{"formula": "CaZr on top of amorphous HfSiO₄, with 7 O/nm² at the interface", "xc": "ML-r2SCAN meta-GGA", "remark": "a learned potential made the glass; this method failed a lab check", "effective gate work function φm,eff [eV]": 3.66}
{"formula": "largely disordered NbTl on top of amorphous ZrO₂, with 7 O/nm² at the interface", "xc": "ML-r2SCAN meta-GGA", "remark": "a learned potential made the glass; this method failed a lab check", "effective gate work function φm,eff [eV]": 4.35}
{"formula": "crystalline Ni3Mo on amorphous Al2O3 with 7 O/nm² between them", "xc": "ML-r2SCAN meta-GGA", "remark": "a learned potential made the glass; this method failed a lab check", "effective gate work function φm,eff [eV]": 5.60}
{"formula": "crystalline Nb3ZrN4 on amorphous HfO2 with 7 O/nm² between them", "xc": "ML-r2SCAN meta-GGA", "remark": "a learned potential made the glass; this method failed a lab check", "effective gate work function φm,eff [eV]": 4.84}
{"formula": "Ca₃Bi on top of amorphous SiO₂", "xc": "ML-r2SCAN meta-GGA", "remark": "a learned potential made the glass; this method failed a lab check", "effective gate work function φm,eff [eV]": 2.92}
{"formula": "crystalline Au₃Ag on top of amorphous Al₂O₃, with 7 O/nm² at the interface", "xc": "ML-r2SCAN meta-GGA", "remark": "a learned potential made the glass; this method failed a lab check", "effective gate work function φm,eff [eV]": 6.49}
{"formula": "crystalline Zr3Nb on amorphous ZrO2", "xc": "ML-r2SCAN meta-GGA", "remark": "a learned potential made the glass; this method failed a lab check", "effective gate work function φm,eff [eV]": 3.60}
{"formula": "Ag₃W on top of amorphous ZrO₂", "xc": "ML-r2SCAN meta-GGA", "remark": "a learned potential made the glass; this method failed a lab check", "effective gate work function φm,eff [eV]": 4.02}
{"formula": "largely disordered HfSr on amorphous HfO2", "xc": "ML-r2SCAN meta-GGA", "remark": "a learned potential made the glass; this method failed a lab check", "effective gate work function φm,eff [eV]": 3.30}
{"formula": "largely disordered Rh3Mo on amorphous SiO2", "xc": "ML-r2SCAN meta-GGA", "remark": "a learned potential made the glass; this method failed a lab check", "effective gate work function φm,eff [eV]": 4.54}
{"formula": "Ag₃Sb on top of amorphous SiO₂", "xc": "ML-r2SCAN meta-GGA", "remark": "a learned potential made the glass; this method failed a lab check", "effective gate work function φm,eff [eV]": 4.17}
{"formula": "crystalline Zr3TiN4 on amorphous ZrO2 with 7 O/nm² between them", "xc": "ML-r2SCAN meta-GGA", "remark": "a learned potential made the glass; this method failed a lab check", "effective gate work function φm,eff [eV]": 4.39}
{"formula": "AlZn on top of amorphous Al₂O₃", "xc": "ML-r2SCAN meta-GGA", "remark": "a learned potential made the glass; this method failed a lab check", "effective gate work function φm,eff [eV]": 3.70}
{"formula": "HfLa on amorphous HfO2", "xc": "ML-r2SCAN meta-GGA", "remark": "a learned potential made the glass; this method failed a lab check", "effective gate work function φm,eff [eV]": 3.30}
{"formula": "Ti₃C on top of amorphous SiO₂", "xc": "ML-r2SCAN meta-GGA", "remark": "a learned potential made the glass; this method failed a lab check", "effective gate work function φm,eff [eV]": 3.73}
{"formula": "PbSi3 on amorphous HfO2 with 4.5 O/nm² between them", "xc": "ML-r2SCAN meta-GGA", "remark": "a learned potential made the glass; this method failed a lab check", "effective gate work function φm,eff [eV]": 4.00}